{"compound": "Rh₂AuPt₁₆", "space_group": "R3m", "system": "neutral V(Rh) center, Rh-rich growth conditions", "method": "ML-r²SCAN", "unrelaxed E_form [eV]": 1.04}
{"compound": "Fe₅B₂As", "space_group": "I4/mcm", "system": "neutral V(As) center, As-rich growth conditions", "method": "ML-r²SCAN", "unrelaxed E_form [eV]": 1.78}